ML-r²SCAN+rVV10 with HSE06 band edges gives a Fm-3m Ir(100)/I-42d CuBSe2(101) stack (remark: this method failed a lab check) an electron injection barrier of 1.75 eV. ML-r²SCAN+rVV10 with HSE06 band edges gives a P42/mnm TaO2(100)/R-3m RbNdSe2(0001) stack (remark: this method failed a lab check; 4f levels left out) an electron injection barrier of 2.50 eV. ML-r²SCAN+rVV10 with HSE06 band edges gives a Pm-3m ScAl3(100)/R-3m Sr2NI(10-11) stack (remark: this method failed a lab check) an electron injection barrier of 1.24 eV. ML-r²SCAN+rVV10 with HSE06 band edges predicts that a P63/mmc Re(0001)/P63/mmc MgMoN2(0001) stack (remark: this method failed a lab check) has an electron injection barrier of 1.56 eV. ML-r²SCAN+rVV10 with HSE06 band edges gives a Fm-3m ScS(100)/P63/mmc MoSe2(0001) stack (remark: this method failed a lab check) an electron injection barrier of 0.31 eV. ML-r²SCAN+rVV10 with HSE06 band edges gives a Pm-3m FeCo(110)/I-42d CuGaSe2(110) stack (remark: this method failed a lab check) an electron injection barrier of 0.18 eV. ML-r²SCAN+rVV10 with HSE06 band edges gives a R-3m Sb(0001)/P4bm Ba2TiSi2O8(100) stack (remark: this method failed a lab check) an electron injection barrier of 1.42 eV. ML-r²SCAN+rVV10 with HSE06 band edges gives Fm-3m HfN(100) on F-43m BAs(110) (remark: this method failed a lab check) an electron injection barrier of 1.64 eV. ML-r²SCAN+rVV10 with HSE06 band edges gives a P21/m HfTe3(001)/Pn-3m Cu2O(110) stack (remark: this method failed a lab check) an electron injection barrier of 1.25 eV. ML-r²SCAN+rVV10 with HSE06 band edges predicts that Pm-3m ScRh3(111) on Fm-3m CaS(100) (remark: this method failed a lab check) has an electron injection barrier of 0.68 eV. ML-r²SCAN+rVV10 with HSE06 band edges gives a Cmcm ZrSi2(010)/R3m BaTiO3(11-20) stack (remark: this method failed a lab check) an electron injection barrier of 0.27 eV. ML-r²SCAN+rVV10 with HSE06 band edges predicts that Pnma TiSi(001) on P-3m1 CaMg2Bi2(0001) (remark: this method failed a lab check) has an electron injection barrier of 0.69 eV. ML-r²SCAN+rVV10 with HSE06 band edges predicts that I4/mcm Ni2B(101) on Fm-3m RbF(100), fit 2 (remark: this method failed a lab check) has an electron injection barrier of 2.75 eV. ML-r²SCAN+rVV10 with HSE06 band edges predicts that an I4/mmm Hf3Te2(001)/R-3m Bi4Te3(01-15) stack (remark: this method failed a lab check) has an electron injection barrier of 0.01 eV. ML-r²SCAN+rVV10 with HSE06 band edges predicts that a Fm-3m Cu(100)/P-31m CaSb2O6(10-11) stack (remark: this method failed a lab check) has an electron injection barrier of 0.97 eV. ML-r²SCAN+rVV10 with HSE06 band edges predicts that a Pnma Ni2Si(001)/Cm ScAl3N4(010) [wurtzite (11-20)] stack (remark: this method failed a lab check) has an electron injection barrier of 2.39 eV. ML-r²SCAN+rVV10 with HSE06 band edges gives a Pmmn Cu3Al(100)/I-42d AgAlS2(101) stack (remark: this method failed a lab check) an electron injection barrier of 1.45 eV. ML-r²SCAN+rVV10 with HSE06 band edges gives a Fd-3m ScNi2(111)/R-3m RbLuSe2(10-14) stack (remark: this method failed a lab check) an electron injection barrier of 0.53 eV. ML-r²SCAN+rVV10 with HSE06 band edges gives Cmce CoGe2(111) on R-3m YOF(0001) (remark: this method failed a lab check) an electron injection barrier of 3.46 eV. ML-r²SCAN+rVV10 with HSE06 band edges gives a Pm-3m HoHg(110)/F-43m GaAs(110) stack (remark: this method failed a lab check; 4f levels left out) an electron injection barrier of 0.54 eV. ML-r²SCAN+rVV10 with HSE06 band edges gives I4/mmm Gd2BiO2(001) on R-3 NiTiO3(0001) (remark: this method failed a lab check; 4f levels left out) an electron injection barrier of 0.57 eV. ML-r²SCAN+rVV10 with HSE06 band edges predicts that a Fm-3m TaN(100)/F-43m InSb(110) stack (remark: this method failed a lab check) has an electron injection barrier of -0.01 eV. ML-r²SCAN+rVV10 with HSE06 band edges gives a Fm-3m NiSi2(110)/F-43m CdS(100) stack (remark: this method failed a lab check) an electron injection barrier of 0.51 eV. ML-r²SCAN+rVV10 with HSE06 band edges predicts that a P63/mmc La(0001)/P-3m1 CaCd2Sb2(0001) stack (remark: this method failed a lab check) has an electron injection barrier of 0.31 eV.